| crystal | symmetry | theory | estimated band gap [eV] |
|---|---|---|---|
| hexagonal Fe$_{2}$CoNi$_{2}$Te | P6$_{3}$/m | ML-hybrid DFT (HSE06) | 0.00 |